Approximate values: calculated results with some random noise added.

The value we adopt for the approximate DFT-r2SCAN transition level above valence band (+1/0) of interstitial H in Cu2O (Pn-3m) is -0.29 eV.
The predicted transition level above valence band (+2/0) for the N interstitial neighboring a P dopant on a C site (N$_\text{i}$–P$_\text{C}$) in 4H-SiC, using approximate DFT-r2SCAN, is about 0.6 eV.
For a system consisting of the Na interstitial neighboring a C dopant on an O site (Na$_\text{i}$–C$_\text{O}$) in low quartz (SiO$_{2}$), the approximate DFT-r2SCAN transition level above valence band (0/-1) is about 3.6 eV.
In this work, the transition level above valence band (-1/-2) for Ga on Sn's site next to Ga on Sn's site in rutile SnO2 (P42/mnm) at the approximate DFT-r2SCAN level is about 1.11 eV.
For an Y dopant on a Hf site neighboring a Si dopant on a Hf site (Y$_\text{Hf}$–Si$_\text{Hf}$) in orthorhombic HfO$_{2}$ (No. 29), the transition level above valence band (0/-1) expected from approximate DFT-r2SCAN is 0.51 eV.
The approximate PBE0 prediction for the transition level above valence band (0/-1) of a N vacancy neighboring a Li dopant on an Al site (V$_\text{N}$–Li$_\text{Al}$) in AlN is about 2.36 eV.
